Within ML-r²SCAN, BiPb on amorphous SiO2 (remark: a learned potential made the glass) is found to have a work per unit area to separate the interface without relaxation of 0.04 J/m².

crystalline IrNi on amorphous Al2O3 was studied in ML-r²SCAN (remark: a learned potential made the glass), where its work per unit area to separate the interface without relaxation equals 1.35 J/m².

Within ML-r²SCAN, the Al₃La/a-Al₂O₃ interface (remark: a learned potential made the glass) is found to have a work per unit area to separate the interface without relaxation of 1.75 J/m².

crystalline HfWN2 on amorphous HfO2 with 2 O/nm² between them was studied in ML-r²SCAN (remark: a learned potential made the glass), where its work per unit area to separate the interface without relaxation equals 4.21 J/m².